Estimates for ideal, clean interfaces

crystal & method & remark & work of separation [J/m²] \\
\hline
L21 Co2FeAl (111) on an orthorhombic PbO (100) substrate & ML-predicted r2SCAN+rVV10 & this method failed a lab check: work of separation & 1.1 \\
Fm-3m Ag(100) on P63/mmc Sr(10-10) & ML-predicted r2SCAN+rVV10 & - & 1.54 \\